# Output of a DFT surrogate for materials that may not exist

Calculations on Zn at infinite dilution in tetragonal Al in No. 139 with ML-r2SCAN yield a solution energy relative to the elemental solute of 0.23 eV.